# Predictions of a model fitted to DFT (not simulated directly)

According to ML-r2SCAN meta-GGA, the CuO2Si2 (001) surface [#59] has a work function of 5.0 eV.